Compound; Space group; Method; Result
MgInCrO4; P4122; ML-DFT (r2SCAN); electronic part of the relative permittivity (εel) 4.07
MnSn2O3; Cmce; ML-DFT (r2SCAN); r2SCAN high-frequency relative permittivity 6.78